Formula & Space group & Method & Resistivity at 300 K [μΩ cm] \\
\hline
Hf10 Mg3 N20 Sc5 Zn2 & #74 & ML-PBEsol & 19 \\
Hg2 Pb3 S2 & #166 & ML-r2SCAN & 80 \\
Ru5 V7 & #164 & ML-r2SCAN & 32 \\
Al4 La1 Zn1 & #123 & ML-r2SCAN & 18 \\
titanium monoantimonide (TiSb) & #123 & ML-PBEsol & 29 \\
B32 LiGa & - & ML-PBEsol & 33 \\
Hg2 Lu2 Sn1 & #127 & ML-r2SCAN & 39 \\
C1 Fe10 Pt6 & #15 & ML-r2SCAN & 27 \\
Al4 Hf10 N2 O3 & #10 & ML-PBEsol with spin–orbit coupling & 64 \\
P2 S1 Y3 & #194 & ML-PBEsol & 17 \\
Co1 La1 Si3 & #227 & ML-PBEsol & 36 \\
Al2 Ba1 Ca2 Ge2 & #71 & ML-r2SCAN & 58 \\